ML estimates for known or invented materials (not first-principles results):

Ga<sub>2</sub>In<sub>5</sub>Ba in No. 71; ML-r2SCAN meta-GGA; interband ε2 (1.25 eV): 46.9
VCrY<sub>2</sub>O<sub>7</sub> in No. 74; ML-r²SCAN+U; estimated least direct gap slope with log volume: 1.62 eV